Within ML-r²SCAN, a neutral mercury-site vacancy in tetragonal Hg9Mg2Ba (No. 141) (Hg-rich) is found to have an energy of formation of 0.21 eV. A neutral Al vacancy in AlGa7N8 (P42/n) (Al-rich) was studied in ML-r²SCAN, where its energy of formation equals 9.39 eV. Within ML-r²SCAN, a neutral oxygen-site vacancy in cubic Ga5Bi3O12 (No. 230) (O-rich) is found to have an energy of formation of 4.36 eV. Within ML-r²SCAN, a neutral calcium-site vacancy in cubic CoCaGe3 (No. 223) (Ca-rich) is found to have an energy of formation of 2.51 eV. A neutral sulfur-site vacancy in monoclinic Mo2HfK2TeS12 (No. 12) (S-rich) was studied in ML-HSE, where its energy of formation equals 0.61 eV. A neutral Co vacancy in Cs3CoNiTeAsO10 (P21212) (Co-rich) was studied in ML-r²SCAN+U+rVV10, where its energy of formation equals 4.35 eV. Within ML-r²SCAN, a neutral cobalt-site vacancy in trigonal Co6W10C (No. 162) (Co-rich) is found to have an energy of formation of 1.94 eV. A neutral nickel-site vacancy in orthorhombic Pt3NiMn2 (No. 28) (Ni-rich) was studied in ML-r²SCAN, where its energy of formation equals 1.23 eV.